Rough figures, taken from calculations and perturbed at random

approximate HSE06 run on ferroelectric orthorhombic HfO2, C on O's site next to a vacancy of O finished: binding energy of the complex formed via C_O(-2) + v_O(+2) → C_O–v_O(0) = 1.77 eV
approximate HSE06 run on rhombohedral LaAlO3 (R-3c), nearest-neighbour configuration of a vacant Al site and the Mg-on-Al substitution (remark: the host may rearrange around Mg_Al–v_Al(+2); the host may rearrange around v_Al(+2); a lower state of v_Al(+2) may be missing) finished: energy gain upon Mg_Al(0) + v_Al(+2) → Mg_Al–v_Al(+2) = 0.68 eV